Read every value below as a machine-learned estimate of what the stated method would give, not as a calculation or measurement. Some random noise has been added.

Within estimated HSE06, the binding energy (separated minus paired, all defects neutral) for one B atom in an interstitial position immediately neighbouring one Cl atom in place of a host Ge atom in Ge comes to 3.2 eV.
We report the estimated HSE06 defect-defect binding energy for polar orthorhombic HfO2 with the C-on-O substitution sitting right next to Mo on the Hf sublattice (remark: all defects neutral) as 2.1 eV.
Using estimated r2SCAN, we find that the segregation energy per dopant atom for the HfH2/Si(111) heterointerface hosting one Zr atom in an interstitial position (remark: an idealized interface) is -2.6 eV.
For the defect in germanium made by adding the Mo interstitial to a vacant site bordered by two Si in substitutional positions, estimated HSE06 gives the interstitial detachment energy (cost of moving the added interstitial far from the cluster, all species neutral) as 3.7 eV.
The table lists the estimated r2SCAN relaxed separation work for an interface holding 1/4 ML of C between Al(001) and TiSi2(001) (C49 structure) (remark: not checked against measurements) as 1.9 J/m2.
With exchange and correlation described by estimated HSE06, the pairing energy (isolated neutral defects minus neutral pair, positive if bound) for a complex of one Be atom in place of a host Al atom and the Cl_i defect at nearest-neighbour separation in rhombohedral LaAlO3 is 2.4 eV.
